A fitted model's guesses for possibly hypothetical materials (not first-principles results):

compound & theory & unrelaxed work of separation [J/m²] \\
\hline
monolayer PtTe2 on IrTe2 & ML-r2SCAN+rVV10 & 0.53 \\
1L-ZrS3 contacted by Ag(100) & ML-r2SCAN+rVV10 & 0.77 \\
1L-MoSSe (S side down) contacted by HfTe2 & ML-r2SCAN+rVV10 & 0.26 \\
1L-GeS contacted by Ru(11-20) & ML-r2SCAN+rVV10 & 4.92 \\
1L-WSi2N4 contacted by WSi2(110) & ML-r2SCAN+rVV10 & 0.38 \\
1L-MoTe2 contacted by Au(111) & ML-r2SCAN+rVV10 & 0.77 \\
1L-Bi2Te3 contacted by In(001) & ML-r2SCAN+rVV10 & 0.42 \\
1L-SnS2 contacted by TiS2 & ML-r2SCAN+rVV10 & 0.23 \\